Predictions of a model fitted to DFT for real and hypothetical materials (not calculations):

At the ML-HSE06+SOC level, the Ga0.3125Al0.6875As/GaSb0.1875P0.8125 interface, strained to AlAs0.25P0.75 (001) (remark: this method failed a lab check) shows an Ec(GaP0.8125Sb0.1875) - Ec(Al0.6875Ga0.3125As) of 0.20 eV.

At the ML-HSE06+SOC level, the Ga0.625In0.375As/In0.75Al0.1875Ga0.0625As interface, strained to GaSb (001) (remark: this method failed a lab check) shows an Ec(In0.75Al0.1875Ga0.0625As) - Ec(In0.375Ga0.625As) of 0.17 eV.

At the ML-HSE06+SOC level, the Cd0.1875Zn0.8125Se/AlP0.4375As0.5625 interface, strained to InP (001) (remark: this method failed a lab check) shows an Ec(AlAs0.5625P0.4375) - Ec(Zn0.8125Cd0.1875Se) of 0.09 eV.

According to ML-HSE06+SOC, the Cd0.25Mg0.75S0.3125Se0.6875/In0.125Al0.625Ga0.25As0.625Sb0.375 interface, strained to In0.75Al0.25As (001) (remark: this method failed a lab check) has an Ec(In0.125Al0.625Ga0.25As0.625Sb0.375) - Ec(Cd0.25Mg0.75S0.3125Se0.6875) of 0.22 eV.

According to ML-HSE06+SOC, the Ga0.875Al0.125N/In0.125Al0.4375Ga0.4375N interface, strained to AlN (0001) (remark: this method failed a lab check) has an Ec(In0.125Al0.4375Ga0.4375N) - Ec(Al0.125Ga0.875N) of -0.10 eV.

According to ML-HSE06+SOC, Si0.78125Ge0.21875/In0.125Al0.0625Ga0.8125As0.75P0.25 on Ge(110) (remark: this method failed a lab check) has an Ec(In0.125Al0.0625Ga0.8125As0.75P0.25) - Ec(Si0.78125Ge0.21875) of 0.34 eV.

At the ML-HSE06+SOC level, In0.8125Ga0.1875As/In0.6875Ga0.3125P0.6875Sb0.3125 on InP(001) (remark: this method failed a lab check) shows an Ec(In0.6875Ga0.3125P0.6875Sb0.3125) - Ec(In0.8125Ga0.1875As) of 0.49 eV.

At the ML-HSE06+SOC level, the Al0.5In0.5As/AlSb0.375As0.625 interface, strained to InP (110) (remark: this method failed a lab check) shows an Ec(AlAs0.625Sb0.375) - Ec(In0.5Al0.5As) of 0.36 eV.